- In0.1875Ga0.8125As0.625Sb0.375/In0.1875Al0.8125As on InP(001): ML-HSE06 + SOC (remark: this method failed a lab check) CBO (In0.1875Al0.8125As relative to In0.1875Ga0.8125As0.625Sb0.375) 0.47 eV